Machine-learning estimates, not calculations

When C-vacancy-assisted migration of C-site Cl in 4H-CSi (space group No. 186) (1- charge state) is calculated with ML-HSE06, the migration barrier is 3.93 eV.
When Al-vacancy-assisted migration of Al-site C in wurtzite AlN (space group No. 186) (2- charge state) is calculated with ML-r2SCAN, the migration barrier is 3.28 eV.